Neural-network predictions for known or invented materials (not first-principles results).

Calculations on Fe<sub>0.79</sub>La<sub>0.11</sub>W<sub>0.1</sub> metallic glass with ML-r2SCAN (remark: a learned potential made the glass) yield a mass per unit volume of 8.6 g/cm^3.